Estimated by a model fitted to DFT

compound, symmetry, system, method, remark, result
4H-SiC, P63mc, O-on-C substitution and the Sb-on-C substitution on neighbouring sites, ML-HSE06, -, binding energy for all-neutral constituents 1.38 eV
beta-Si3N4, -, Zr substituting for Si adjacent to Fe at a site normally held by Si, estimated HSE06, -, binding energy when E_F lies at the valence band's top 0.29 eV
Ga2O3, C2/m, "interstitial Pd diffusion, β-phase, charge +2", ML-r2SCAN, -, long-range migration barrier 0.78 eV
hexagonal La2O3, -, N at an interstitial site next to substitutional N on the O site, ML-HSE06, -, binding energy associated with N_O(0) + N_i(+2) → N_O–N_i(+2) 1.75 eV
zinc-blende GaP, F-43m, complex of Nb substituting for Ga and In on the Ga sublattice at nearest-neighbour separation, surrogate HSE06, -, binding energy of the +2 complex 0.04 eV
zinc-blende GaAs, -, O_As-Li_i complex, surrogate HSE06, -, neutral-state association energy 1.33 eV
m-HfO2, -, complex of In substituting for Hf and a N interstitial, surrogate HSE06, -, energy released by the reaction In_Hf(-1) + N_i(+3) → In_Hf–N_i(+2) 1.35 eV
2H-MoS2, -, Nb on Mo's site next to interstitial Be, ML-HSE06, shallow levels aren't counted, +1/0 level relative to the VBM 1.37 eV
wurtzite GaN, -, first-neighbour pair formed by the Zn-on-Ga substitution and the Hf_Ga substitutional defect, estimated HSE06, -, reaction energy gain for Hf_Ga(+1) + Zn_Ga(-1) → Hf_Ga–Zn_Ga(0) 0.57 eV
Si2N2O, Cmc21, W on Si's site next to interstitial Mn, ML-estimated HSE06, shallow levels aren't counted, +4/+3 level below the conduction band minimum 5.65 eV
InGaZnO4, P2/m, "Lu at a site normally held by In adjacent to F on the O sublattice, an ordered alloy", estimated HSE06, -, binding energy (positive if they attract) (F_O(+1) + Lu_In(0) → F_O–Lu_In(+1)) 0.12 eV
zinc-blende SiGe, -, "interstitial N atom as a nearest neighbour of substitutional P on the Ge site, an ordered alloy", estimated HSE06, -, neutral complex dissociation energy 1.45 eV
zinc-blende ZnS, -, Cr_i interstitial paired with a nickel atom at an interstitial site, ML-HSE06, -, complex binding energy for total charge +1 0.38 eV
quartz (SiO2), P3221, complex of a potassium interstitial and an oxygen interstitial, ML-predicted HSE06, -, binding energy of the neutral pair 5.04 eV
bulk hexagonal BN, -, Ba on B's site next to Mg on B's site, estimated HSE06, -, association energy for Ba_B(0) + Mg_B(0) → Ba_B–Mg_B(0) 2.2 eV
zinc-blende AlAs, -, extra Cl atom between lattice sites with the Sn-on-Al substitution as its nearest neighbour, ML-predicted HSE06, -, fixed-charge binding energy (q = +2) -0.38 eV
wurtzite AlN, -, Ba_Al-Ga_Al pair, ML-predicted HSE06, -, binding energy for Ba_Al(-1) + Ga_Al(0) → Ba_Al–Ga_Al(-1) 0.01 eV
ZrSiO4, I41/amd, "+3 state of As atom at an interstitial site, zircon-type", surrogate r2SCAN, -, hopping barrier for long-range diffusion 1.32 eV
TaN, -, "Sn_Ta + V_Ta complex, WC-type", estimated r2SCAN, -, migration barrier 3.5 eV
Si, Fd-3m, "mobile interstitial Ag, q = +2, diamond-cubic", ML-predicted r2SCAN, -, hopping barrier for long-range diffusion 0.47 eV
diamond-cubic Ge, Fd-3m, interstitial H next to interstitial Na, ML-predicted HSE06, -, charge-conserving binding energy for H_i(-1) + Na_i(+1) → H_i–Na_i(0) 0.84 eV
rutile SnO2, -, C_O substitution next to a Zn atom occupying a Sn site, surrogate HSE06, -, complex binding energy for total charge 0 2.81 eV
cubic Sc2O3, Ia-3, Ga_O substitutional defect immediately neighbouring one Mg atom in place of a host Sc atom, estimated HSE06, shallow levels aren't counted, ε(-1/-2) referenced to the valence band edge 3.89 eV
ZrO2, -, "vacancy-assisted Sn on Zr sites (with V_Zr), q = -4, tetragonal", ML-HSE06, -, activation energy for migration 3.09 eV
bixbyite In2O3, -, substitutional Cu on the In sublattice paired with Na substituting for In, surrogate HSE06, -, reaction energy gain for Cu_In(0) + Na_In(0) → Cu_In–Na_In(0) 1.17 eV
HfZrO4, Pc, "Na on Hf's site next to Y on Hf's site, an ordered alloy", estimated HSE06, -, "energy lowering upon pairing, Na_Hf(-1) + Y_Hf(-1) → Na_Hf–Y_Hf(-2) 0.08 eV"
ZnTe, -, "interstitial Sc atom with charge +3, zinc-blende", ML-predicted r2SCAN, -, migration energy 1.21 eV
orthorhombic YF3, -, Cr_i^+3, ML-HSE06, -, energy barrier for diffusion (excluding formation) 1.86 eV
wurtzite ZnO, -, Li at an interstitial site and substitutional P on the Zn site on neighbouring sites, ML-predicted HSE06, -, binding energy (positive if they attract) (P_Zn(+3) + Li_i(+1) → P_Zn–Li_i(+4)) -1.26 eV
HfSiO4, I41/amd, "substitutional Ti on the Hf sublattice next to an extra, interstitial Cl atom", ML-predicted HSE06, -, fixed-charge binding energy for Ti_Hf(0) + Cl_i(+1) → Ti_Hf–Cl_i(+1) 0.72 eV
cubic diamond (C), -, interstitial K next to interstitial Mn, estimated HSE06, shallow levels aren't counted, transition level above valence band (+2/+1) 2.75 eV
theta-Al2O3, C2/m, P_O-H_i complex, surrogate HSE06, shallow levels aren't counted, +2/0 charge-state transition energy above the VBM 1.76 eV